These calculated values have been blurred a little, so none is exact

silicon, Cᵢ–Ge_Si pair
functional: approximate HSE
(+1/0) thermodynamic transition level above the valence band edge: 0.64 eV

monoclinic HfO2 in P21/c, Sn on Hf's site next to Sr on Hf's site
functional: approximate HSE
remark: the host may rearrange around Sn_Hf–Sr_Hf(+1); a lower state of Sn_Hf–Sr_Hf(+1) may be missing; the host may rearrange around Sn_Hf–Sr_Hf(0)
(+1/0) thermodynamic transition level above the valence band edge: 0.8 eV

diamond (carbon), Cᵢ–Al_C pair
functional: approximate HSE
remark: Al_C–C_i(+3) has rearranged away from the named sites; Al_C–C_i(+3) may not be converged; Al_C–C_i(+2) has rearranged away from the named sites
(+3/+2) thermodynamic transition level above the valence band edge: 0.5 eV

baddeleyite (zirconium oxide), N_O–Mg_Zr pair
functional: approximate HSE
(0/-3) thermodynamic transition level above the valence band edge: 2.61 eV

alpha-aluminium oxide, Hf_Al–F_O pair
functional: approximate HSE
remark: some electrons of F_O–Hf_Al(-3) may be the host's own; some electrons of F_O–Hf_Al(-4) may be the host's own
(-3/-4) thermodynamic transition level above the valence band edge: 7.45 eV

HfZrO4 in Pc, F on O's site next to Si on Hf's site, an ordered alloy
functional: approximate HSE
(+1/-1) thermodynamic transition level above the valence band edge: 4.83 eV

beta-silicon carbide, Hᵢ–Va_Si pair
functional: approximate HSE
remark: v_Si–H_i(+1) can rearrange into a lower defect; v_Si–H_i can rearrange into a lower defect
(+1/0) thermodynamic transition level above the valence band edge: 0.03 eV

gallium(III) nitride, C_N–C_Ga pair
functional: approximate HSE
remark: the host may rearrange around C_Ga–C_N(+3)
(+3/+1) thermodynamic transition level above the valence band edge: 0.53 eV

tetragonal rutile stannic oxide, Va_O–Zn_Sn pair
functional: approximate HSE
(+1/0) thermodynamic transition level above the valence band edge: 1.22 eV